Neural-network predictions:

[ML-r2SCAN+rVV10 with HSE06 band edges] F-43m GaP(100) on P42/mnm SnO2(100): VBO (GaP − SnO2) = 2.7 eV
[ML-r2SCAN+rVV10] BaCuPtI2Br6 (P-1): valence-band hole effective mass = 3.1 m₀
[ML-r²SCAN] potassium fluoroselenite (Pnma): static dielectric constant = 6.0
[ML-r²SCAN] La2NiRh2 (Cmce): K_0 = 99 GPa
[ML-r²SCAN] amorphous (La2O3)0.739(HfO2)0.261 (remark: a learned potential made the glass): zero-frequency dielectric constant = 26
[ML-r2SCAN+rVV10] VAu5OsSb3 (Pmm2): formation energy per atom = 0.0 eV atom⁻¹
[ML-r2SCAN+rVV10] CsNa2Sb (P-3m1): formation energy per atom = -0.6 eV atom⁻¹
[ML-r²SCAN] Cu2TiAl (Fm-3m), (111) surface: electron work function = 4.1 eV
[ML-r2SCAN+rVV10 with HSE06 band edges] P3121 AlAsO4(0001) on I-43d Bi4Sn3O12(100): VBO (AlAsO4 − Bi4Sn3O12) = -1.5 eV
[ML-r²SCAN] K3BaSrTa8O20 (Cmc2_1): shear modulus = 109 GPa
[ML-HSE06] amorphous (SiO2)0.674(MgO)0.239(Al2O3)0.087 (remark: a learned potential made the glass): estimated E_g including tail states = 5.6 eV
[ML-r²SCAN] WO3 (R3c), (11-20) surface: ionisation energy = 8.5 eV
[ML-r²SCAN] AuCuSn (Pnma): K_0 = 102 GPa
[ML-r2SCAN+rVV10] amorphous (In2O3)0.282(ZnO)0.423(ZrO2)0.295 (remark: a learned potential made the glass): ΔE_f = -2.2 eV atom⁻¹
[ML-r²SCAN] Li3Sb(PO4)2 (C2/m): electron effective mass = 1.5 m₀
[ML-r²SCAN] KYbP3O9 (P-6c2): estimated band-gap energy = 0.1 eV